formula & space group & theory & remark & result \\
\hline
CaWO4 (001) (scheelite type)/Fe (110) interface & - & ML-r²SCAN+rVV10 & this method failed a lab check & work of separation 1.12 J/m² \\
monoclinic Sr2Sc3ZnAg3F18 & #15 & ML-r2SCAN meta-GGA & - & hole mass 24.1 m_e \\
orthorhombic FeSi2Ag11Pd6Au3 & #58 & ML-r2SCAN meta-GGA & - & plasma frequency 4.25 eV \\
rhombohedral Ca8CuBi2SN3 & #160 & ML-r²SCAN+rVV10 & - & estimated band gap 0.23 eV \\